Surrogate-model predictions for materials that may not exist (not simulated directly).

Q: What does ML-r2SCAN meta-GGA give for Li<sub>4</sub>InGa<sub>2</sub>Ge<sub>2</sub>Pd<sub>11</sub> [P6<sub>3</sub>/mmc]?
A: The bulk modulus B<sub>0</sub> is 125 GPa.

Q: What does ML-r2SCAN+rVV10 give for cubic Cu<sub>3</sub>TaSe<sub>4</sub>(110) deposited on orthorhombic inverse perovskite Sr<sub>3</sub>SiO(100) (remark: this method failed a lab check)?
A: The work of separation is 1.41 J m-2.

Task: estimate the ML-HSE06 hybrid DFT result for H in an interstitial position in zinc-blende MgTe (remark: further charges may be stable).
Answer: (1+/0) thermodynamic transition level above the valence band edge 1.56 eV

Task: estimate the ML-r2SCAN meta-GGA result for PrV<sub>6</sub>Sn<sub>6</sub> [P6/mmm].
Answer: plasma frequency 1.94 eV

Q: What does ML-HSE06 hybrid DFT give for Ga-site Ta in Li<sub>2</sub>GaIO<sub>6</sub> [R3] (remark: further charges may be stable)?
A: The (1+/0) thermodynamic transition level above the valence band edge is 3.14 eV.

Task: estimate the ML-r2SCAN meta-GGA result for Ta in Al at 700 K.
Answer: GB segregation free energy -0.31 eV

Task: estimate the ML-r2SCAN, from the Fermi surface result for HoRe2Al10 [Cmcm].
Answer: average plasma frequency ω<sub>p</sub> 2.18 eV

Q: What does ML-r2SCAN+rVV10 with HSE06 band edges give for rock-salt NbN(100) on an orthorhombic SrZrO<sub>3</sub>(010) substrate (remark: this method failed a lab check)?
A: The n-type SBH is 0.94 eV.

Task: estimate the ML-r2SCAN meta-GGA result for Ba<sub>3</sub>As<sub>2</sub>Al<sub>7</sub> [R-3m].
Answer: rigidity modulus 34.5 GPa

Q: What does ML-HSE06 hybrid DFT give for the (100) surface of ErLu3Cl12 [P-4m2] (from the bulk band edges) (remark: 4f levels left out)?
A: The valence band maximum below the vacuum level is 8.97 eV.

Task: estimate the ML-r2SCAN meta-GGA result for a (14-50)-oriented Ac<sub>6</sub>MoO<sub>12</sub> surface [R-3].
Answer: E<sub>surf</sub> 0.71 J m-2

Task: estimate the ML-r2SCAN meta-GGA result for Ba3InSbRhPb3O15 [Pm].
Answer: heat of formation -1.72 eV per atom